Surrogate-model predictions

| Formula | Theory | Remark | Work of separation [J/m²] |
|---|---|---|---|
| Be (0001) on Ta-terminated TaB2 (0001) | estimated r²SCAN+rVV10 | this method has passed no lab check, and failed one on pairs that react | 4.52 |
| Fm-3m Cu(111) on Pnnm Ti2Se(100) | estimated r²SCAN+rVV10 | - | 2.75 |
| Fm-3m Ca(111) on I-42d AgGaSe2(101) | estimated r²SCAN+rVV10 | this method failed a lab check: work of separation | 1.98 |
| Pm-3n V3Ge (110) on top of Pm-3m LaCd (111) | estimated r²SCAN+rVV10 | - | 2.91 |
| R-3m PdCoO2 (01-12) on top of Fm-3m Au (110) | estimated r²SCAN+rVV10 | - | 1.58 |
| Al (111) on LiYF4 (101) | estimated r²SCAN+rVV10 | this method failed a lab check: a work of adhesion's change between two substrates | 0.39 |
| R-3m Bi3Se4(0001) on Fdd2 Y3Ge5(010) | estimated r²SCAN+rVV10 | - | 1.33 |
| P4/mbm Mo3B2 (100) on top of Pm-3m RbCaF3 (110) | estimated r²SCAN+rVV10 | this method failed a lab check: work of separation | 1.13 |
| R-3m RbNdO2 (0001) on top of R-3m LaCuO2 (11-20) | estimated r²SCAN+rVV10 | - | 0.41 |
| P6_3/mmc Sc2O2S (0001) on top of R-3m RbErO2 (0001) | estimated r²SCAN+rVV10 | - | 0.3 |
| I4/mmm SrO2 (001) on top of P-3m1 Ge2As2Te5 (0001) | estimated r²SCAN+rVV10 | - | 0.32 |
| I4/mcm Zr2Si (101) on top of P3_121 BeF2 (10-10) | estimated r²SCAN+rVV10 | this method failed a lab check: work of separation | 0.89 |
| F-43m NbRuSb (110) on top of Fm-3m LiI (100) | estimated r²SCAN+rVV10 | - | 0.77 |
| Pm-3n V3Sn (111) on top of Fm-3m ThO2 (111) | estimated r²SCAN+rVV10 | this method failed a lab check: work of separation | 2.32 |
| Fm-3m Yb (100) on top of I4/mmm TiGa3 (112) | estimated r²SCAN+rVV10 | - | 2.14 |
| P6/mmm ScB2 (11-20) on top of P6_3/mmc Cd (0001) | estimated r²SCAN+rVV10 | - | 1.85 |
| I4/mcm Pt3Ge (112) on top of I4_1/amd MoB (001) | estimated r²SCAN+rVV10 | - | 3.57 |
| I4/mcm Mo2B (001) on top of Pm-3m TiTc (100) | estimated r²SCAN+rVV10 | - | 5.53 |
| R-3m Bi4Se3(0001) on Pm-3m VIr3(100) | estimated r²SCAN+rVV10 | - | 2.63 |
| Pm-3m HoHg (100) on top of P-3m1 MgCl2 (0001) | estimated r²SCAN+rVV10 | this method failed a lab check: work of separation | 0.38 |
| Fm-3m Au (100) on top of Pm-3m TmAu (111) | estimated r²SCAN+rVV10 | - | 3.14 |
| P6_3/mmc WS2 (0001) on top of Pnma SnSe (100) | estimated r²SCAN+rVV10 | - | 0.37 |
| P-3m1 Ho2O2Se (0001) on top of P-6c2 BaTiSi3O9 (0001) | estimated r²SCAN+rVV10 | - | 1.39 |
| Pnnm Pd2B (110) on top of P-4m2 Ga2AsP (100) [zincblende (110)] | estimated r²SCAN+rVV10 | this method failed a lab check: work of separation | 1.52 |